Formula & Symmetry & Functional & 633 nm reflectance [%] \\
\hline
Sr$_{6}$Zn$_{3}$Ga$_{3}$BIr$_{2}$ & P$\bar{6}$m2 & ML-r2SCAN & 52.8 \\